1. AlAs0.8125P0.1875/GaAs0.1875P0.8125 on GaP(110): ML-HSE06 with spin–orbit coupling (remark: this method failed a lab check) band offset VBM(AlAs0.8125P0.1875) − VBM(GaAs0.1875P0.8125) -0.1 eV
2. AlAs0.625Sb0.375/Zn0.875Mg0.125Se on InP(001): ML-HSE06 with spin–orbit coupling (remark: this method failed a lab check) band offset VBM(AlAs0.625Sb0.375) − VBM(Zn0.875Mg0.125Se) 0.9 eV
3. In0.875Ga0.125As/In0.25Al0.75As on GaSb(001): ML-HSE06 with spin–orbit coupling (remark: this method failed a lab check) band offset VBM(In0.875Ga0.125As) − VBM(In0.25Al0.75As) 0.2 eV
4. interface of Al0.875Ga0.125As0.9375P0.0625 with GaAsSb (Sb fraction 0.3125) grown on In0.3125Ga0.6875P(001): ML-HSE06 with spin–orbit coupling (remark: this method failed a lab check) band offset VBM(Al0.875Ga0.125As0.9375P0.0625) − VBM(GaAs0.6875Sb0.3125) -1.1 eV
5. interface of AlGaAs (Al fraction 0.75) with Al0.4375Ga0.5625As0.8125Sb0.1875 grown on GaAs(001): ML-HSE06 with spin–orbit coupling (remark: this method failed a lab check) band offset VBM(Al0.75Ga0.25As) − VBM(Al0.4375Ga0.5625As0.8125Sb0.1875) -0.5 eV
6. interface of MgSSe (Se fraction 0.6875) with In0.4375Al0.5625As0.25P0.75 grown on InP(001): ML-HSE06 with spin–orbit coupling (remark: this method failed a lab check) band offset VBM(MgS0.3125Se0.6875) − VBM(In0.4375Al0.5625As0.25P0.75) -1.5 eV
7. interface of InGaAs (In fraction 0.625) with Ge grown on GaAs(001): ML-HSE06 with spin–orbit coupling (remark: this method failed a lab check) band offset VBM(In0.625Ga0.375As) − VBM(Ge) -0.3 eV
8. interface of InGaAs (In fraction 0.4375) with ZnSSe (Se fraction 0.5) grown on GaAs(110): ML-HSE06 with spin–orbit coupling (remark: this method failed a lab check) band offset VBM(In0.4375Ga0.5625As) − VBM(ZnS0.5Se0.5) 1.3 eV
9. interface of In0.5625Ga0.4375As0.125P0.875 with In0.3125Al0.25Ga0.4375As grown on GaP0.375Sb0.625(110): ML-HSE06 with spin–orbit coupling (remark: this method failed a lab check) band offset VBM(In0.5625Ga0.4375As0.125P0.875) − VBM(In0.3125Al0.25Ga0.4375As) -0.2 eV
10. interface of InAlAs (In fraction 0.4375) with In0.625Al0.375As0.5625P0.4375 grown on Al0.3125Ga0.6875As(001): ML-HSE06 with spin–orbit coupling (remark: this method failed a lab check) band offset VBM(In0.4375Al0.5625As) − VBM(In0.625Al0.375As0.5625P0.4375) 0.1 eV
11. interface of InPSb (Sb fraction 0.5) with InAlP (In fraction 0.75) grown on In0.5Al0.5P(001): ML-HSE06 with spin–orbit coupling (remark: this method failed a lab check) band offset VBM(InP0.5Sb0.5) − VBM(In0.75Al0.25P) 1.3 eV
12. interface of GaAsP (P fraction 0.375) with In0.0625Al0.3125Ga0.625As0.875P0.125 grown on InP(110): ML-HSE06 with spin–orbit coupling (remark: this method failed a lab check) band offset VBM(GaAs0.625P0.375) − VBM(In0.0625Al0.3125Ga0.625As0.875P0.125) 0.1 eV
13. interface of In0.625Al0.375As0.875P0.125 with InP grown on InP(001): ML-HSE06 with spin–orbit coupling (remark: this method failed a lab check) band offset VBM(In0.625Al0.375As0.875P0.125) − VBM(InP) 0.2 eV
14. interface of SiGe (Ge fraction 0.9375) with SiGe (Ge fraction 0.25) grown on Ge(001): ML-HSE06 with spin–orbit coupling (remark: this method failed a lab check) band offset VBM(Si0.0625Ge0.9375) − VBM(Si0.75Ge0.25) 0.4 eV
15. interface of AlAsP (P fraction 0.125) with Al0.6875Ga0.3125As0.875P0.125 grown on GaAs(110): ML-HSE06 with spin–orbit coupling (remark: this method failed a lab check) band offset VBM(AlAs0.875P0.125) − VBM(Al0.6875Ga0.3125As0.875P0.125) -0.2 eV
16. interface of In0.4375Ga0.5625As0.5P0.5 with GaPSb (Sb fraction 0.6875) grown on InP(001): ML-HSE06 with spin–orbit coupling (remark: this method failed a lab check) band offset VBM(In0.4375Ga0.5625As0.5P0.5) − VBM(GaP0.3125Sb0.6875) -0.5 eV
17. interface of InP with MgS0.0625Se0.4375Te0.5 grown on InP(001): ML-HSE06 with spin–orbit coupling (remark: this method failed a lab check) band offset VBM(InP) − VBM(MgS0.0625Se0.4375Te0.5) 0.3 eV
18. interface of MgSTe (Te fraction 0.6875) with CdSeTe (Te fraction 0.3125) grown on In0.875Al0.125As(001): ML-HSE06 with spin–orbit coupling (remark: this method failed a lab check) band offset VBM(MgS0.3125Te0.6875) − VBM(CdSe0.6875Te0.3125) -0.3 eV
19. interface of In0.375Ga0.625As0.8125Sb0.1875 with Cd0.4375Mg0.5625S0.375Se0.625 grown on InP(001): ML-HSE06 with spin–orbit coupling (remark: this method failed a lab check) band offset VBM(In0.375Ga0.625As0.8125Sb0.1875) − VBM(Cd0.4375Mg0.5625S0.375Se0.625) 1.7 eV
20. In0.375Al0.625N/Al0.5Ga0.5N on AlN(0001): ML-HSE06 with spin–orbit coupling (remark: this method failed a lab check) band offset VBM(In0.375Al0.625N) − VBM(Al0.5Ga0.5N) 0.6 eV
21. interface of Hg0.125Zn0.375Cd0.5S0.4375Se0.5625 with In0.625Al0.375As0.8125Sb0.1875 grown on GaSb(001): ML-HSE06 with spin–orbit coupling (remark: this method failed a lab check) band offset VBM(Hg0.125Zn0.375Cd0.5S0.4375Se0.5625) − VBM(In0.625Al0.375As0.8125Sb0.1875) -0.8 eV
22. In0.6875Al0.3125P/GaAs0.3125P0.6875 on AlAs0.25Sb0.75(110): ML-HSE06 with spin–orbit coupling (remark: this method failed a lab check) band offset VBM(In0.6875Al0.3125P) − VBM(GaAs0.3125P0.6875) -0.5 eV
23. interface of AlGaN (Al fraction 0.25) with In0.125Al0.4375Ga0.4375N grown on AlN(0001): ML-HSE06 with spin–orbit coupling (remark: this method failed a lab check) band offset VBM(Al0.25Ga0.75N) − VBM(In0.125Al0.4375Ga0.4375N) -0.1 eV
24. interface of In0.5625Al0.4375As0.375Sb0.625 with In0.375Ga0.625As0.3125Sb0.6875 grown on InP(001): ML-HSE06 with spin–orbit coupling (remark: this method failed a lab check) band offset VBM(In0.5625Al0.4375As0.375Sb0.625) − VBM(In0.375Ga0.625As0.3125Sb0.6875) -0.2 eV